ML estimates for real and hypothetical materials:

ML-r2SCAN meta-GGA predicts that N dissolved in Cu at 800 K has a ΔG_seg at grain boundaries of -0.6 eV.

ML-r2SCAN meta-GGA gives Cl dissolved in Al at 850 K a ΔG_seg at grain boundaries of -1.4 eV.